Machine-learning estimates, not calculations

Q: What does surrogate r²SCAN+rVV10 give for I4/mmm TiGa3(001) on Fm-3m SrS(100) (remark: this method failed a lab check: work of separation)?
A: The work of separation is 0.78 J/m².

Q: What does surrogate r²SCAN+rVV10 give for I-42d CuGaS2(110) with a Fm-3m YSb(100) overlayer (remark: this method failed a lab check: work of separation)?
A: The work of separation is 0.71 J/m².

Q: What does surrogate r²SCAN+rVV10 give for P3_121 Te(10-10) with an I4/mmm XeF2(101) overlayer?
A: The work of separation is 0.2 J/m².

Task: estimate the surrogate r²SCAN+rVV10 result for Fm-3m LiF(100) with a Pm-3m SrMnO3(100) overlayer.
Answer: work of separation 1.1 J/m²

Q: What does surrogate r²SCAN+rVV10 give for Fddd Sc2Te3(001) with a Pbcn Rh2S3(001) overlayer?
A: The work of separation is 1.04 J/m².

Q: What does surrogate r²SCAN+rVV10 give for Fm-3m Cu(110) on Pnma Sr2Sn(100) (remark: this method failed a lab check: work of separation)?
A: The work of separation is 1.56 J/m².

Q: What does surrogate r²SCAN+rVV10 give for Im-3m Ta(110) on P42/m La2Pd2O5(111) (remark: this method failed a lab check: work of separation)?
A: The work of separation is 4.15 J/m².

Q: What does surrogate r²SCAN+rVV10 give for P4/mbm Ta3B2(110) with a Pm-3m Sc3InN(100) overlayer?
A: The work of separation is 3.75 J/m².

Task: estimate the surrogate r²SCAN+rVV10 result for I4/mmm In(110) with a Pm-3n Nb3Te(100) overlayer.
Answer: work of separation 2.4 J/m²

Q: What does surrogate r²SCAN+rVV10 give for Pmmn TaNi3(001) on P-421c Pd4S(100)?
A: The work of separation is 3.97 J/m².

Task: estimate the surrogate r²SCAN+rVV10 result for Ag(111) on Ga-ended Ti2GaC(0001) (211 MAX structure) (remark: this method has passed no lab check, and failed one on pairs that react).
Answer: work of separation 2.14 J/m²

Q: What does surrogate r²SCAN+rVV10 give for Im-3m Ta(110) with an I4/mmm In(001) overlayer?
A: The work of separation is 2.64 J/m².

Task: estimate the surrogate r²SCAN+rVV10 result for F-43m CdS(100) with a Pbca PdSe2(001) overlayer.
Answer: work of separation 0.49 J/m²

Q: What does surrogate r²SCAN+rVV10 give for Pm-3m CoGa(110) on Pm-3m TiRu(111)?
A: The work of separation is 3.8 J/m².

Q: What does surrogate r²SCAN+rVV10 give for I4/mmm Bi2O2Te(101) with a Pnma SrZnO2(001) overlayer?
A: The work of separation is 0.7 J/m².

Task: estimate the surrogate r²SCAN+rVV10 result for Pna2_1 BeSiN2(100) with a P-62m Pd2Si(11-21) overlayer (remark: this method failed a lab check: work of separation).
Answer: work of separation 2.57 J/m²

Task: estimate the surrogate r²SCAN+rVV10 result for P4/mmm NbRu(111) with an I4/mmm In(110) overlayer.
Answer: work of separation 3.29 J/m²

Task: estimate the surrogate r²SCAN+rVV10 result for P6_3/mmc Mg(10-10) with an Immm Nb3B4(101) overlayer.
Answer: work of separation 3.02 J/m²

Q: What does surrogate r²SCAN+rVV10 give for P-3m1 SnSe2(0001) with a P-3m1 Sc2C(0001) overlayer (remark: this method failed a lab check: work of separation)?
A: The work of separation is 3.12 J/m².

Task: estimate the surrogate r²SCAN+rVV10 result for R-3c NdAlO3(10-14) with a P-6m2 MoP(10-11) overlayer (remark: this method failed a lab check: work of separation).
Answer: work of separation 1.54 J/m²

Q: What does surrogate r²SCAN+rVV10 give for the Ag(111)/LaScO3(100) (orthorhombic perovskite type) interface (remark: this method failed a lab check: a work of adhesion's change between two substrates)?
A: The work of separation is 0.84 J/m².

Q: What does surrogate r²SCAN+rVV10 give for the TiN(001)/TiAl-terminated Ti3AlN(111) (antiperovskite type) interface (remark: this method has passed no lab check, and failed one on pairs that react)?
A: The work of separation is 2.71 J/m².

Task: estimate the surrogate r²SCAN+rVV10 result for P63/mmc Zr(0001) on P4/mmm FeNi(001).
Answer: work of separation 3.88 J/m²

Task: estimate the surrogate r²SCAN+rVV10 result for P6_3/mmc Ta2GaC(0001) with a P6/mmm AlB2(0001) overlayer.
Answer: work of separation 6.29 J/m²

Q: What does surrogate r²SCAN+rVV10 give for C2/c Y2SiO5(11-1) with a R-3m CaGa2As2(10-14) overlayer?
A: The work of separation is 1.25 J/m².

Task: estimate the surrogate r²SCAN+rVV10 result for Cr(110) on Na2O(110) (antifluorite structure) (remark: this method failed a lab check: a work of adhesion's change between two substrates).
Answer: work of separation 1.54 J/m²

Task: estimate the surrogate r²SCAN+rVV10 result for P4/mmm CoPt(100) on P63/mmc VP(10-10).
Answer: work of separation 3.32 J/m²

Q: What does surrogate r²SCAN+rVV10 give for P6_3mc AlN(11-20) with a C2/m NbTe2(20-1) overlayer (remark: this method failed a lab check: work of separation)?
A: The work of separation is 0.41 J/m².

Q: What does surrogate r²SCAN+rVV10 give for Pbam Y4C5(110) with a P-6m2 WC(11-20) overlayer?
A: The work of separation is 2.91 J/m².

Q: What does surrogate r²SCAN+rVV10 give for P3_121 Se(10-10) with an I4/mcm AgAuF4(101) overlayer?
A: The work of separation is 0.27 J/m².

Q: What does surrogate r²SCAN+rVV10 give for Cmc2_1 Cs2Se3(110) with an I4_1md NbP(001) overlayer (remark: this method failed a lab check: work of separation)?
A: The work of separation is 1.82 J/m².

Q: What does surrogate r²SCAN+rVV10 give for Pmn21 Cu2CdSiS4(110) on P63/mmc MnTe(10-12)?
A: The work of separation is 0.5 J/m².